A fitted model's guesses (not calculations):

We ran ML-revTPSS on Pd5Hf3 in Cmmm and found that its predicted band-gap energy is 0.00 eV.
We ran ML-r²SCAN on Cr2Sc4O9 in P-3c1 and found that its predicted band-gap energy is 2.93 eV.